Estimated by a model fitted to DFT

| Formula | Space group | System | Method | Remark | Result |
|---|---|---|---|---|---|
| bixbyite Sc₂O₃ | - | (Hf_Sc–Mg_Sc) defect complex | ML-estimated HSE06 | shallow levels aren't counted | (2-/0) defect level below the bottom of the conduction band 0.24 eV |
| beta-Ga₂O₃ | C2/m, no. 12 | (B_Ga–K_Ga) defect complex | surrogate HSE06 | shallow levels aren't counted | (2-/-) defect level below the bottom of the conduction band 2.28 eV |
| sapphire (Al₂O₃) | - | (Ca_Al–Zn_Al) defect complex | estimated HSE06 | shallow levels aren't counted | (+/2+) defect level below the bottom of the conduction band 7.84 eV |
| ferroelectric orthorhombic HfO₂ | - | (Ta_Hf–Coᵢ) defect complex | ML-HSE06 | shallow levels aren't counted | (2+/3+) defect level below the bottom of the conduction band 3.54 eV |
| wurtzite BeO | - | (B_Be–Zr_Be) defect complex | ML-HSE06 | shallow levels aren't counted | (4-/3-) defect level below the bottom of the conduction band 0.38 eV |
| HfZrO₄ | Pc, no. 7 | (Fe_Hf–Y_Hf) defect complex, alloy with ordered site occupancy | surrogate HSE06 | shallow levels aren't counted | (5-/4-) defect level below the bottom of the conduction band 0.05 eV |
| α-quartz SiO₂ | P3₂21, no. 154 | (F_O–Oᵢ) defect complex | ML-estimated HSE06 | shallow levels aren't counted | (-/0) defect level below the bottom of the conduction band 5.38 eV |
| monoclinic ZrO₂ | - | (Cl_O–Mnᵢ) defect complex | ML-predicted HSE06 | shallow levels aren't counted | (2+/3+) defect level below the bottom of the conduction band 2.76 eV |